Neural-network predictions for materials that may not exist (not simulated directly).

formula; symmetry; functional; remark; result
KAgO (101) covered by FeNi₃ (111); -; ML-r2SCAN+rVV10; this method failed a lab check; work of separation 1.12 J/m²
Ba1 Ce2 S8 Si2; Cc; ML-r2SCAN+rVV10; -; energy of formation -1.78 eV per atom
a-SiO₂/(Rb,Li)Ox/a-HfO₂ (Rb:Li = 50:50 in the interlayer); -; ML-DFT (r2SCAN); "a learned potential made the glass; this method failed a lab check; the HfO2 is largely crystalline"; threshold shift -1.647 V
Br2 Cl28 Cu2 Na8 Te5; P1̄; ML-r2SCAN+rVV10; -; shear modulus 7.1 GPa